# Output of a DFT surrogate for possibly hypothetical materials (not calculations)

amorphous Te10Sb62P28 | ML-r²SCAN with HSE06's shift (remark: a learned potential made the glass; this method failed a lab check) | estimated optical band gap (Tauc) 0.27 eV